crystal & symmetry & system & method & surface energy [J/m²] \\
\hline
MgLa3O & No. 74 & (110) surface plane & ML-r2SCAN+rVV10 & 1.07 \\
TiBiS3 & No. 62 & (001) surface plane & ML-r2SCAN+rVV10 & 0.39 \\
Li2AuTlAs2 & I-42d & (100) surface & ML-r²SCAN & 0.38 \\
Na2Ge2O5 & Ccc2 & (010) surface & ML-r²SCAN & 0.49 \\
ZnCr4Si & No. 124 & (112) surface plane & ML-r²SCAN & 1.94 \\
Ta3GaPd3KO12 & No. 148 & (10-11) surface plane & ML-r²SCAN & 1.06 \\
InHgLiTe3 & No. 8 & (110) surface plane & ML-r2SCAN+rVV10 & 0.35 \\
tetragonal tungsten bronze Ta4TiBa3O15 & No. 127 & (201) surface plane & ML-r2SCAN+rVV10 & 1.36 \\